Estimates from a network trained on simulations for real and hypothetical materials (not first-principles results).

Crystal, Space group, Case, Method, Remark, Result
monoclinic BaZn₂P₂O₈, P2₁/c, "substitutional potassium impurity at the barium site (K_Ba), under the most favorable growth conditions for the defect", ML-r²SCAN with HSE06 band edges, further charges may be stable, formation energy with the Fermi level at midgap -0.22 eV
orthorhombic Co₁₆Bi₇InO₄₈, Fmmm, -, ML-r²SCAN, -, estimated bandgap energy 0.00 eV
orthorhombic SnNb₆TaZr₂, Pmma, -, ML-GGA-PBEsol, -, E_f -0.07 eV per atom
PbTiO3/YGa0.25Lu0.75O3 on KTaO3(001), -, -, an ML model of a dielectric-dependent hybrid + spin-orbit coupling, this method failed a lab check, conduction band lineup (YGa₀.₂₅Lu₀.₇₅O₃ measured from PbTiO₃) 2.93 eV
Cs2Ca2Pb2Cd3Ge4S16, I-42d, temperature: 300, ML-r²SCAN, -, "isotopically pure average lattice thermal conductivity at room temperature (r2SCAN, BTE) 0.36 W/mK"
melt-quenched amorphous Se₀.₄₁Ge₀.₃₄Si₀.₁₆As₀.₀₉, -, -, ML-r²SCAN+D3, a learned potential made the glass, E_form -0.10 eV per atom
monoclinic HgAg₅Ti, P2₁/m, "Hg and Ag on each other's sites, charge: 0", ML-r²SCAN, -, antisite pair formation energy (nearby sites) 0.03 eV
tetragonal Cu₂ScY₂ (111), P4/mbm, -, ML-RPBE, -, E_ads of CO (RPBE) -2.33 eV
ScPt(111)/CoF₂(101), -, -, ML-r²SCAN+rVV10 with HSE06 band edges, this method failed a lab check, electron injection barrier 2.27 eV
orthorhombic Cd₃Te₂S, Imm2, "sulfur vacancy diffusion, ion charge: -2, path: the easiest", ML-r²SCAN on a learned potential's paths, -, migration barrier 1.33 eV
cubic CuEuH₃ (111), Pm-3m, -, ML-r²SCAN, -, workfunction 2.70 eV
Pr2Si2S7, P21/c, "(012) surface, from the bulk band edges", ML-HSE, 4f levels left out, IP 6.62 eV